Estimated by a model fitted to DFT

compound, method, remark, work of separation [J/m2]
rhombohedral HgIn(01-12)/trigonal HfSe2(0001), estimated r²SCAN+rVV10, this method failed a lab check: work of separation, 0.4
Ce(111) bonded to rutile-type TiO2(100), estimated r²SCAN+rVV10, this method failed a lab check: a work of adhesion's change between two substrates, 2.3